Estimates, from a fitted model

# ML-estimated bandgap [electron volts]; ML-estimated bulk modulus B [GPa]; ML-estimated formation energy [eV/at.]; ML-estimated Debye temperature [kelvin]; ML-estimated linear thermal expansion coefficient [×10⁻⁶ K⁻¹]
DyHoInHO4 | 3.0 96 -2.75 312 10.5
AgAl0.6Ga0.4O2 | 2.8 173 -1.92 428 7.4
Zn0.98In0.02S | 3.6 76 -1.04 338 6.8
Ag3PbAs3O7 | 2.7 45.5 -1.00 229 17.8
CsSn0.19Ge0.81Br3 [R3m] | 2.4 14.5 -1.30 140 30.5
YbAg6N3O9 | 2.3 49.0 -0.56 192 20.1
EuFO | 3.6 132 -3.81 358 12.2
Si0.94Sn0.06 | 0.9 89 -0.02 549 3.0
Cu6Hg3Sn3Te4S8 | 0.75 61 -0.32 212 8.3
Nd3.4Y0.6S6 | 2.3 80 -2.37 300 12.3
Gd2Sm4NiSiO12 | 4.1 163 -3.48 425 9.3
CsEr2FS7 | 2.4 34.2 -1.69 225 16.4
MnSnN2 | 1.3 155 -0.25 476 7.3
Ba3GeSb2Se8 | 1.1 32.5 -1.17 183 16.3
Br3Ge0.8Pb0.2Rb | 2.3 13.6 -1.25 137 29.2
ZnW0.75Mo0.25O4 | 3.3 136 -2.07 365 8.6